Machine-learning estimates, not calculations

Crystal & Method & Remark & Result \\
\hline
orthorhombic Sr3SiO (010)/cubic potassium hexachlorostannate (100) & ML-predicted r²SCAN+rVV10 & - & work of interfacial separation 1.67 J/m2 \\
cubic ZrMo2 (100)/hexagonal Pm (0001) & ML-predicted r²SCAN+rVV10 & - & work of interfacial separation 3.13 J/m2 \\
P-4m2 Si3Ge(112) [diamond structure (110)] on Fd-3m MgSc2S4(110) & ML-predicted r²SCAN+rVV10 & - & work of interfacial separation 1.1 J/m2 \\
cubic NbIr3 (110)/cubic ZrMo2 (110) & ML-predicted r²SCAN+rVV10 & - & work of interfacial separation 6.39 J/m2 \\
tetragonal Zr2Ni (110)/rhombohedral PdCoO2 (01-12) & ML-predicted r²SCAN+rVV10 & - & work of interfacial separation 4.42 J/m2 \\
Pt(111) on MoO3(100) (molybdite structure) & ML-predicted r²SCAN+rVV10 & this method failed a lab check: a work of adhesion's change between two substrates & work of separation (WoS) 0.67 J/m2 \\
tetragonal CoGa3 (100)/hexagonal holmium (0001) & ML-predicted r²SCAN+rVV10 & - & work of interfacial separation 3.26 J/m2 \\
Fm-3m Th(100) on Pm-3n Mo3Si(111) & ML-predicted r²SCAN+rVV10 & - & work of interfacial separation 3.63 J/m2 \\